Rough figures, taken from calculations and perturbed at random

Q: What does approximate HSE06 give for the Al_Hf–Ta_Hf complex in ferroelectric orthorhombic HfO2 (remark: some electrons of Al_Hf–Ta_Hf(-4) may be the host's own; Al_Hf–Ta_Hf(-4) may not be converged; some electrons of Ta_Hf(-3) may be the host's own)?
A: The binding energy (positive if they attract) (Al_Hf(-1) + Ta_Hf(-3) → Al_Hf–Ta_Hf(-4)) is 0.23 eV.